Rough figures, taken from calculations and perturbed at random

{"compound": "ferroelectric orthorhombic HfO2", "system": "substitutional F on the O sublattice next to N on the O site", "method": "approximate HSE06", "binding energy (positive if they attract) (F_O(+1) + N_O(+3) → F_O–N_O(+4)) [eV]": -0.52}